A fitted model's guesses

F₇K₂Ni₂Rb (I4/mmm, tetragonal) by ML-r2SCAN shifted to the HSE06 gap -> direct absorption coefficient at 589 nm 0.0 per μm
Mo₂S₄Se₂W (P6̄m2, hexagonal) by ML-r2SCAN+rVV10 shifted to the HSE06 gap -> direct absorption coefficient at 589 nm 7.1 per μm
GeMoO₈W (P3m1, trigonal) by ML-r2SCAN+rVV10 shifted to the HSE06 gap -> direct absorption coefficient at 589 nm 0.0 per μm
Ca₄IrO₁₂Si₃ (P4/m, tetragonal) by ML-r2SCAN shifted to the HSE06 gap -> direct absorption coefficient at 589 nm 0.4 per μm
Ho2Al2Sb2O9 (P-4m2) by ML-r2SCAN shifted to the HSE06 gap -> direct absorption coefficient at 589 nm 0.0 per μm
Cs2RbAu3F12 (P-1) by ML-r2SCAN shifted to the HSE06 gap -> direct absorption coefficient at 589 nm 0.0 per μm
Sb4MnSe7 (Cm) by ML-r2SCAN+rVV10 shifted to the HSE06 gap -> direct absorption coefficient at 589 nm 43.1 per μm
C6H10Br2F2CuN8 (P21/c) by ML-r2SCAN+rVV10 shifted to the HSE06 gap -> direct absorption coefficient at 589 nm 0.0 per μm
BiO₂SSc (P3m1, trigonal) by ML-r2SCAN shifted to the HSE06 gap -> direct absorption coefficient at 589 nm 0.0 per μm
lanthanum diphosphide (I4/mmm, tetragonal) by ML-r2SCAN shifted to the HSE06 gap -> direct absorption coefficient at 589 nm 28.0 per μm
AgCu₅Nb₃O₁₆Se (P1, triclinic) by ML-r2SCAN shifted to the HSE06 gap -> direct absorption coefficient at 589 nm 0.0 per μm
B₂CdCu₂O₁₁Ta₂ (P2₁2₁2, orthorhombic) by ML-r2SCAN shifted to the HSE06 gap -> direct absorption coefficient at 589 nm 0.0 per μm
CuF₃Fr (I4/mmm, tetragonal) by ML-r2SCAN+rVV10 shifted to the HSE06 gap -> direct absorption coefficient at 589 nm 0.0 per μm
FeO₁₂V₄Zn (C2, monoclinic) by ML-r2SCAN+U shifted to the HSE06 gap -> direct absorption coefficient at 589 nm 1.1 per μm
Cl₇FGd₇Ge₄La (R3m, rhombohedral) by ML-r2SCAN+rVV10 shifted to the HSE06 gap -> direct absorption coefficient at 589 nm 26.1 per μm
S14H10BrF3O4 (P-1) by ML-r2SCAN+rVV10 shifted to the HSE06 gap -> direct absorption coefficient at 589 nm 0.0 per μm
BaCu8Mg2V6O26 (Pm) by ML-r2SCAN shifted to the HSE06 gap -> direct absorption coefficient at 589 nm 0.0 per μm
Sr2PtSnO6 (P-1) by ML-r2SCAN shifted to the HSE06 gap -> direct absorption coefficient at 589 nm 0.0 per μm
C₃Ca₃Se (P1, triclinic) by ML-r2SCAN shifted to the HSE06 gap -> direct absorption coefficient at 589 nm 2.3 per μm
Cr₃LiO₈ (C2/m, monoclinic) by ML-r2SCAN+U shifted to the HSE06 gap -> direct absorption coefficient at 589 nm 0.0 per μm
MnO₉W₃ (Pbcm, orthorhombic) by ML-r2SCAN+U shifted to the HSE06 gap -> direct absorption coefficient at 589 nm 11.0 per μm
BaC2Te2O6F6 (R-3) by ML-r2SCAN+rVV10 shifted to the HSE06 gap -> direct absorption coefficient at 589 nm 0.0 per μm
HHfLiO₂ (C2/c, monoclinic) by ML-r2SCAN+rVV10 shifted to the HSE06 gap -> direct absorption coefficient at 589 nm 0.0 per μm
S₈Sb₃Tl₃Zr (R3̄m, rhombohedral) by ML-r2SCAN+rVV10 shifted to the HSE06 gap -> direct absorption coefficient at 589 nm 19.8 per μm
As₅B₁₁H₁₃O₆ (P1̄, triclinic) by ML-r2SCAN+rVV10 shifted to the HSE06 gap -> direct absorption coefficient at 589 nm 0.0 per μm
Cr₃Mn₂O₂₄P₆Sb (P1, triclinic) by ML-r2SCAN+U shifted to the HSE06 gap -> direct absorption coefficient at 589 nm 0.0 per μm
Ba₄K₇NbSe₃Te₇ (Cm, monoclinic) by ML-r2SCAN shifted to the HSE06 gap with spin–orbit coupling -> direct absorption coefficient at 589 nm 4.8 per μm
RbPu(CO3)2 (C2/c) by ML-r2SCAN+U shifted to the HSE06 gap -> direct absorption coefficient at 589 nm 0.0 per μm
Bi₂O₄Pb (P4̄, tetragonal) by ML-r2SCAN shifted to the HSE06 gap -> direct absorption coefficient at 589 nm 0.0 per μm
Br₂HSr (C2/m, monoclinic) by ML-r2SCAN+rVV10 shifted to the HSE06 gap -> direct absorption coefficient at 589 nm 0.0 per μm
TlHoSe2 (R-3m) by ML-r2SCAN shifted to the HSE06 gap -> direct absorption coefficient at 589 nm 0.0 per μm
C8H16O4 (I4) by ML-r2SCAN+rVV10 shifted to the HSE06 gap -> direct absorption coefficient at 589 nm 0.0 per μm